Provenance: each value below was estimated by a machine-learned model emulating the named method, and none was calculated or measured. Some random noise has been added.

If you need the binding energy for neutral defects (energy cost of separating the pair) for an O-on-Ge substitution next to an Y-on-Si substitution (O_Ge–Y_Si) in zinc blende SiGe (F-43m, ordered alloy), estimated HSE06 hybrid DFT gives 3.9 eV.
Modelling Be on Si's site next to Mg on Si's site in diamond cubic Si (Fd-3m) with estimated HSE06 hybrid DFT, one finds that the pair binding energy (positive if bound) for neutral pair from neutral constituents is 1.4 eV.
We report the estimated HSE06 hybrid DFT Eb for neutral defects (energy released on pairing) for a nearest-neighbor Feᵢ–B_Ge pair in zinc-blende Si₀.₅Ge₀.₅ (an ordered alloy) as about 1.0 eV.
With the estimated HSE06 hybrid DFT functional, the binding energy (positive if they attract) (between neutral defects) for Re on Si's site next to interstitial Al in zinc-blende SiGe (F-43m, an ordered alloy) works out to 2.4 eV.
The estimated HSE06 hybrid DFT prediction for the association energy for neutral defects (positive if bound) of Y on Si's site next to interstitial Co in zinc-blende SiGe (F-43m, an ordered alloy) is about 1.9 eV.
